ML estimates for possibly hypothetical materials

| formula | theory | remark | predicted E_Tauc [eV] |
|---|---|---|---|
| non-crystalline 56.2Bi2O3·43.8BaO | ML-r²SCAN with HSE06's shift | a learned potential made the glass; this method failed a lab check | 3.0 |